Approximate values from a learned model (not simulated directly):

Formula; Method; Work of separation without relaxation [J m-2]
rhenium(10-10) contact to 1L arsenene; ML-r2SCAN+rVV10; 3.56
monolayer arsenene on Ru(10-11); ML-r2SCAN+rVV10; 2.89